Estimates, from a fitted model

Columns: ML-estimated melting point [K]; ML-estimated room-temperature thermal conductivity [W/(cm K)]; ML-estimated microhardness [HV]
Zn0.31Sr0.69F2: 1340 0.0193 230
Tl$_{3}$PS$_{3}$: 641 0.00451 51
GaAgZn$_{2}$Te$_{4}$: 1173 0.0223 180
CdKBr$_{3}$ (Pnma): 701 0.0054 41
B$_{2}$Fe$_{2}$Os: 1816 0.180 1400
YCr3: 1618 0.073 582
Cs2Ag5F7: 715 0.0057 100
ScAg$_{1.4}$Pt$_{0.6}$: 1593 0.426 290
CaCd (Pm-3m): 1109 0.70 90
CsZn2Br3: 644 0.0059 70
ScPd$_{2}$: 1734 0.330 510
PH3: 205 0.057 120
Tl$_{9}$Si$_{2}$Sb$_{3}$I$_{18}$Br$_{8}$: 575 0.00216 55
InRbO$_{2}$: 1717 0.0419 380
LiAuCl4 (C2/c): 488 0.0121 90
Al$_{7}$Ge$_{2}$: 791 0.62 270